# A fitted model's guesses (not simulated directly)

We ran ML-r²SCAN on ZrRu/GaN(10-10) and found that its γ_int is 0.8 J/m2.